tetragonal La2RhZnC (space group P4/mmm, No. 123) by ML-DFT (r2SCAN) => interband contribution to ε2 at 5 eV 6.2